Note: every value here is a machine-learned estimate of the named method's result; none was calculated or measured. Some random noise has been added.

The relaxed separation energy per unit area that ML-estimated r2SCAN assigns to a layer of Ag(001) on a substrate of rock salt-type ZrN(001) with a sheet density of 1.2e15 S atoms per cm² sandwiched between them (remark: not checked against measurements) is 0.7 J/m².
For reference, the ML-estimated r2SCAN dopant segregation energy (best interface site relative to the semiconductor interior, negative if the interface is preferred) for substitutional In at the boundary between Si(110) and a film of V3Ge (remark: an idealized interface) is -1.1 eV.
We consider an interface holding F at 0.42 monolayer coverage between Sn(100) and ruthenium diboride-type OsB2(210) (remark: this method has passed no lab check, and failed one on pairs that react), for which the ML-estimated r2SCAN+rVV10 impurity-modified work of separation is 1.2 J/m2.
The short answer is that the ML-estimated HSE06 pairing energy (isolated neutral defects minus neutral pair, positive if bound) for interstitial vanadium adjacent to the C interstitial in silicon is 1.9 eV.
When Nb at an interstitial site next to an interstitial S atom in germanium is treated with ML-estimated HSE06, the neutral-state binding energy is 0.5 eV.
The ML-estimated r2SCAN+rVV10 functional places the work of separation (relaxed separated slabs minus the joined interface, per unit area, with the impurity on its preferred side) for the Re(0001)/SnO2(101) (rutile structure) stack with N at a dose of 1.0e15 cm^-2 between the layers (remark: this method failed a lab check: a work of adhesion's change between two substrates) at 1.03 J/m2.
With exchange and correlation described by ML-estimated HSE06, the defect-defect binding energy for a pair of adjacent defects in SiO2 (P3221) comprising Bi on the O sublattice and an extra B atom between lattice sites (remark: all defects neutral) is about 3.5 eV.
For Ti at a site normally held by Ge and an interstitial C atom on neighbouring sites in Ge, the defect binding energy (pair and separate parts all uncharged, positive means bound) at the ML-estimated HSE06 level of theory is 2.3 eV.
